ML-HSE06 with spin–orbit coupling gives the GaAs<sub>0.9375</sub>P<sub>0.0625</sub>/In<sub>0.4375</sub>Al<sub>0.1875</sub>Ga<sub>0.375</sub>As heterojunction, (110) orientation, at the in-plane lattice constant of GaAs (remark: this method failed a lab check) a barrier height for holes going from GaAs<sub>0.9375</sub>P<sub>0.0625</sub> to In<sub>0.4375</sub>Al<sub>0.1875</sub>Ga<sub>0.375</sub>As of -0.13 eV.

ML-DFT-r2SCAN predicts that the (21-31) surface plane of hexagonal holmium digallide (space group P6/mmm, hexagonal) has a surface energy per unit area of 1.31 J/m².

ML-r2SCAN+D3 predicts that a-Ge<sub>29</sub>Se<sub>29</sub>Te<sub>22</sub>As<sub>20</sub> (remark: a learned potential made the glass) has an E<sub>form</sub> of -0.01 eV/atom.

ML-r2SCAN with HSE06 band edges predicts that N on the Se site in monoclinic ZnBe<sub>2</sub>Se<sub>3</sub> (zinc beryllium selenide) (space group Cc, monoclinic) (remark: further charges may be stable) has a (-/0) level relative to the valence band maximum of 0.12 eV.

ML-r2SCAN+rVV10 with HSE06 band edges predicts that monolayer WSSe (Se side down) on Pd(100) (remark: this method failed a lab check) has an electron Schottky barrier of 1.25 eV.

ML-r2SCAN+rVV10 predicts that the (10-10) surface of ZnTe (space group P63mc) (from the bulk band edges) has an IP of 5.36 eV.

ML-DFT-r2SCAN predicts that orthorhombic LaLi<sub>2</sub>Zn intermetallic (space group Cmcm, orthorhombic) has a shear modulus of 13.6 GPa.

ML-DFT-r2SCAN predicts that a crystalline Ru<sub>3</sub>Sr gate electrode on Al<sub>2</sub>O<sub>3</sub> (remark: a learned potential made the glass; this method failed a lab check) has an effective work function of the metal on the dielectric of 3.39 eV.